Task: estimate the ML-DFT (r2SCAN) result for Mg2Zn4AgRu2Rh7 (R3m, No. 160).
Answer: formation energy -0.2 eV per atom

Q: What does ML-hybrid DFT (HSE06) give for Ba3Al2SiH12Os (Pc, No. 7)?
A: The electronic permittivity is 4.7.

Q: What does ML-DFT (r2SCAN) give for ZnZr2WO8 (I-42m, No. 121)?
A: The hole mass is 2.5 m_e.

Q: What does ML-hybrid DFT (HSE06) give for CdAs2Se4 (R-3m, No. 166)?
A: The electronic permittivity is 18.

Q: What does ML-r2SCAN with HSE06 band edges give for a Nb3Au2 contact on aluminum nitride (0001) (remark: this method failed a lab check)?
A: The electron barrier is 2.5 eV.

Task: estimate the ML-DFT (r2SCAN) result for ScCr(BO3)2 (Cc, No. 9) (remark: without LO-TO splitting).
Answer: highest zone-center phonon 1320 cm⁻¹

Task: estimate the ML-DFT (r2SCAN) result for BRuP (Pnma).
Answer: plasma frequency 2.3 eV

Task: estimate the ML-r2SCAN+rVV10 result for C6H14S2Te (P-1, No. 2).
Answer: hole mass 6 m_e

Q: What does ML-DFT (r2SCAN) give for amorphous Si91Sc9 oxynitride with 40% N (remark: a learned potential made the glass)?
A: The estimated gap with tail states is 3.1 eV.

Q: What does ML-r2SCAN with HSE06 band edges give for a hafnium nitride contact on diamond(110) (remark: this method failed a lab check)?
A: The electron barrier is 4.4 eV.

Task: estimate the ML-r2SCAN+rVV10 result for C7H11ClN2O2S (P-1, No. 2).
Answer: hole mass 9 m_e

Q: What does ML-DFT (r2SCAN) give for a ZrAg contact on diamond(110)?
A: The interface energy is 2.9 J/m².

Q: What does ML-r2SCAN+rVV10 give for Zn(ClO3)2·2H2O (P21/c, No. 14) (remark: without LO-TO splitting)?
A: The highest zone-center phonon is 3643 cm⁻¹.

Task: estimate the ML-r2SCAN+rVV10 result for the Na2Al2Te3 (131) surface (C2/m, No. 12).
Answer: ionization energy 4.8 eV

Task: estimate the ML-r2SCAN+rVV10 with HSE06 band edges result for the aluminum(100)/thorium oxysulfide (001) contact (remark: this method failed a lab check).
Answer: electron barrier -0.3 eV

Task: estimate the ML-DFT (r2SCAN) result for Sc2RuGa (Fm-3m, No. 225).
Answer: formation energy -0.6 eV per atom